Rough figures, taken from calculations and perturbed at random.

This section concerns a vacancy of O next to interstitial H in HfO2 (Pca21) (remark: the atom fills the vacancy), whose metastable E_CBM - E(1−/0) in approximate HSE06 is about 1.25 eV.
If you need the metastable E_CBM - E(6−/5−) for an oxygen–zirconium divacancy (v_{O}–v_{Zr}) in ordered Hf₀.₅Zr₀.₅O₂ (Pc, no. 7, alloy with ordered site occupancy) (remark: v_O–v_Zr(-6) may not be converged), approximate HSE06 gives -0.1 eV.
Note on the complex formed by an aluminum atom occupying a gallium lattice site and a sulfur atom occupying an oxygen lattice site (Al_{Ga}–S_{O}) in monoclinic Ga₂O₃ (remark: Al_Ga–S_O(+6) can rearrange into a lower defect; Al_Ga–S_O(+6) may not be converged; the host may rearrange around Al_Ga–S_O(+6)): metastable E_CBM - E(5+/6+) with approximate HSE06 is 3.50 eV.
With the approximate HSE06 functional, the metastable E_CBM - E(4+/5+) for the complex formed by a carbon atom occupying an oxygen lattice site and an yttrium atom occupying a hafnium lattice site (C_{O}–Y_{Hf}) in ferroelectric orthorhombic HfO₂ (remark: the host may rearrange around C_O–Y_Hf(+5); C_O–Y_Hf(+5) may not be converged) works out to about 2.8 eV.
This section concerns the complex formed by an arsenic antisite on the gallium site and a gallium antisite on the arsenic site (As_{Ga}–Ga_{As}) in zincblende GaAs (F4̄3m, no. 216), whose metastable E_CBM - E(2−/1−) in approximate HSE06 is about 0.2 eV.
The table lists the approximate HSE06 metastable E_CBM - E(3+/4+) for the complex formed by a fluorine atom occupying a nitrogen lattice site and a fluorine atom occupying a nitrogen lattice site (F_{N}–F_{N}) in wurtzite GaN as about 1.9 eV.
When the complex formed by an aluminum atom occupying a magnesium lattice site and a fluorine atom occupying an oxygen lattice site (Al_{Mg}–F_{O}) in rocksalt MgO is treated with approximate HSE06, the metastable E_CBM - E(1+/2+) is 0.7 eV.
Going by approximate HSE06, the metastable E_CBM - E(2+/3+) for C on O's site next to Cl on O's site in alpha-Al2O3 (R-3c) (remark: the host may rearrange around C_O–Cl_O(+3)) should be about 4.77 eV.
Property: metastable E_CBM - E(2+/3+); system: Lu on Hf's site next to S on O's site in monoclinic HfO2 (P21/c) (remark: a level of Lu_Hf–S_O may be missing); approximate HSE06 value: 3.2 eV.
Next is Y on Hf's site next to a vacancy of O in HfSiO4 (I41/amd), where approximate HSE06 puts the metastable E_CBM - E(1−/0) at about 4.30 eV.
